These calculated values have been blurred a little, so none is exact

With approximate HSE06, we obtain for Ca on Hf's site next to interstitial H in monoclinic HfO2 (space group P21/c) (remark: the host may rearrange around Ca_Hf–H_i(+2); the host may rearrange around Ca_Hf–H_i(+1)) a (+2/+1) charge transition level above the VBM of 0.34 eV. With approximate HSE06, we obtain for Hf on Al's site next to N on O's site in alpha-Al2O3 (space group R-3c) a (+1/0) charge transition level above the VBM of 1.73 eV. With approximate HSE06, we obtain for the V_{Ge}–Sb_{Ge} pair in rutile germanium oxide (remark: the host may rearrange around Sb_Ge–v_Ge(+3); a lower state of Sb_Ge–v_Ge(+3) may be missing; the host may rearrange around Sb_Ge–v_Ge(+1)) a (+3/+1) charge transition level above the VBM of 0.53 eV. With approximate HSE06, we obtain for the O_{i}–H_{i} pair in indium gallium zinc oxide (space group P2/m) (alloy with ordered site occupancy) a (+2/+1) charge transition level above the VBM of 0.27 eV.